Estimated by a model fitted to DFT

{"compound": "MgCu2-type ZrW2(110) covered by FeB-type ZrGe(001)", "method": "surrogate r²SCAN+rVV10", "interfacial work of separation [J/m²]": 3.18}
{"compound": "rhombohedral InSe(0001) covered by cubic Si(110)", "method": "surrogate r²SCAN+rVV10", "interfacial work of separation [J/m²]": 0.56}